A fitted model's guesses for materials that may not exist:

amorphous La41Hf33Pb20Ag6 oxide by ML-r2SCAN+rVV10 (remark: a learned potential made the glass) -> per-atom formation energy -3.21 eV atom⁻¹
glassy Si<sub>45</sub>As<sub>17</sub>Sb<sub>38</sub> by ML-r2SCAN+rVV10 (remark: a learned potential made the glass) -> per-atom formation energy 0.15 eV atom⁻¹
amorphous Te52B26Cu22 oxide by ML-r2SCAN+rVV10 (remark: a learned potential made the glass) -> per-atom formation energy -1.44 eV atom⁻¹
melt-quenched amorphous Co<sub>61</sub>Si<sub>24</sub>B<sub>15</sub> by ML-r2SCAN meta-GGA (remark: a learned potential made the glass) -> per-atom formation energy -0.13 eV atom⁻¹
glassy Si<sub>43</sub>C<sub>34</sub>N<sub>9</sub>H<sub>14</sub> (at.%, mass density 2.528 g cm⁻³) by ML-r2SCAN+rVV10 (remark: a learned potential made the glass) -> per-atom formation energy -0.06 eV atom⁻¹
glassy Ge<sub>21</sub>Sb<sub>26</sub>Te<sub>33</sub>Se<sub>20</sub> by ML-r2SCAN+rVV10 (remark: a learned potential made the glass) -> per-atom formation energy -0.02 eV atom⁻¹
melt-quenched amorphous Ir<sub>54</sub>Ni<sub>17</sub>Ge<sub>25</sub>B<sub>4</sub> by ML-r2SCAN meta-GGA (remark: a learned potential made the glass) -> per-atom formation energy -0.04 eV atom⁻¹
melt-quenched amorphous Fe<sub>59</sub>Al<sub>36</sub>W<sub>5</sub> by ML-r2SCAN meta-GGA (remark: a learned potential made the glass) -> per-atom formation energy -0.01 eV atom⁻¹